Estimates only: a machine-learned model predicted what each named method would give, and no value below is a calculation or measurement. Some random noise has been added.

When the Ti interstitial held at the dopant-decorated vacancy Be4V in diamond-cubic Ge is treated with surrogate HSE06, the trapping energy (energy released when the neutral cluster binds one more neutral interstitial) is 2.2 eV.
For the (Ti_Ge–W_Ge) defect complex in germanium, the binding energy of the complex (positive = bound) for neutral pair from neutral constituents at the surrogate HSE06 level of theory is 1.12 eV.
The surrogate r²SCAN+rVV10 number for the relaxed separation work (lower of the values for leaving the impurity on the film or on the substrate) of a layer of Ag(001) on a substrate of rutile-type MgF2(110) with B at 0.58 monolayer coverage sandwiched between them (remark: this method failed a lab check: a work of adhesion's change between two substrates) is about 0.4 J/m².
System: an interface between Lu (hcp) and SiGe(100) containing one B atom in an interstitial position (remark: an idealized interface); functional: surrogate r²SCAN; interface segregation energy (lowest-energy interface site minus semiconductor bulk site): about -3.1 eV.
The surrogate HSE06 result for the Eb for neutral pair from neutral constituents (energy released on pairing) of a pair made of O-site Cl and the Pt interstitial in B1 MgO is 1.1 eV.
The relaxed interfacial work of separation obtained with surrogate r²SCAN+rVV10 for a film of Ni(001) on ZrO2(-111) (baddeleyite type) with H at a coverage of 0.62 ML at the interface (remark: this method failed a lab check: a work of adhesion's change between two substrates) is 0.97 J/m².
Here the interfacial dopant segregation energy for a substitutional P atom placed at the Al-on-Si(110) interface (remark: an idealized interface) is given by surrogate r²SCAN as -1.2 eV.
